formula	functional	remark	work of separation (WoS) [J/m²]
Pb(111) on Zr-ended SrZrO3(010) (orthorhombic perovskite structure)	ML-r2SCAN+rVV10	this method failed a lab check	0.57
In(101) on shcherbinaite-structured V2O5(001)	ML-r2SCAN+rVV10	this method failed a lab check	0.87
Pd(111) on Si-ended Mo5Si3(110) (W5Si3 structure)	ML-r2SCAN+rVV10	this method failed a lab check	4.02
K(110) on B-type pentoxide-structured Nb2O5(100)	ML-r2SCAN+rVV10	this method failed a lab check	1.08
W(110) on rutile-structured OsO2(110)	ML-r2SCAN+rVV10	this method failed a lab check	3.90
Mo(110) on MoB2(01−12) (rhombohedral MoB2 structure)	ML-r2SCAN+rVV10	this method failed a lab check	4.48
Cu(001) on ζ-Fe2N-structured Mo2C(110)	ML-r2SCAN+rVV10	this method failed a lab check	3.47
RuAl(110) on rock salt-structured VN(001)	ML-r2SCAN+rVV10	this method failed a lab check	2.50
Tl(0001) on wurtzite-structured GaN(10−10)	ML-r2SCAN+rVV10	this method failed a lab check	0.95
V(110) on BaO-terminated cubic perovskite-structured BaZrO3(001)	ML-r2SCAN+rVV10	this method failed a lab check	1.21
Y(0001) on LiTaO3(11−20) (lithium niobate structure)	ML-r2SCAN+rVV10	this method failed a lab check	2.50
Fe(110) on FeB-structured TiSi(110)	ML-r2SCAN+rVV10	this method failed a lab check	3.62
Pt3Sn(111) on fluorite-structured PbF2(111)	ML-r2SCAN+rVV10	this method failed a lab check	0.67
Ru(0001) on fluorite-structured CoSi2(111)	ML-r2SCAN+rVV10	this method failed a lab check	4.46
Pt(111) on OsB2(210) (ruthenium diboride structure)	ML-r2SCAN+rVV10	this method failed a lab check	3.74
Ru(0001) on CrB-structured VB(101)	ML-r2SCAN+rVV10	this method failed a lab check	5.04
Al(111) on fluorite-structured CoSi2(111)	ML-r2SCAN+rVV10	this method failed a lab check	2.47
Ir(001) on Si-terminated W5Si3-structured W5Si3(110)	ML-r2SCAN+rVV10	this method failed a lab check	5.02
Cu(111) on fluorite-structured ThO2(111)	ML-r2SCAN+rVV10	this method failed a lab check	0.94
Mo(110) on TiAl-terminated antiperovskite-structured Ti3AlC(001)	ML-r2SCAN+rVV10	this method failed a lab check	3.86
Os(0001) on ζ-Fe2N-structured V2C(111)	ML-r2SCAN+rVV10	this method failed a lab check	4.48
Pt3Sn(111) on rhombohedral MoB2-structured MoB2(10−14)	ML-r2SCAN+rVV10	this method failed a lab check	3.27
Cu(111) on Ca-terminated orthorhombic perovskite-structured CaSnO3(010)	ML-r2SCAN+rVV10	this method failed a lab check	0.94
Ta(110) on fluorite-structured CeO2(111)	ML-r2SCAN+rVV10	this method failed a lab check	2.92